Compound  Space group  System  Functional  Heat-capacity-weighted anharmonic phonon linewidth as a percentage of frequency
KGd2CuO4  No. 63  300 K  ML-r2SCAN+rVV10  2.7
BiRhF6  C2/m  at 300 K  ML-r2SCAN+rVV10  5.7
Nb2InSe6Br4Cl2  C2  at 300 K  ML-r2SCAN+rVV10  2.3
Sr3Si6WN12  P21/c  at 300 K  ML-r2SCAN  1.4
Ba3TeS2  P-3m1  at 300 K  ML-r2SCAN+rVV10  1.8
H19C11O3  P21/c  at 300 K  ML-r2SCAN  5.8
CsIn5Se8  C2/m  at 300 K  ML-r2SCAN  7.2
C28H22N4O2  No. 2  300 K  ML-r2SCAN  3.6
Ca2Zn2Sb2O  No. 194  300 K  ML-r2SCAN  2.9
BaLaTi3Si6SN13  No. 160  300 K  ML-r2SCAN  1.2
CaGeSeO6  P312  at 300 K  ML-r2SCAN  1.0
Ga2Ge2O7  No. 227  300 K  ML-r2SCAN  6.2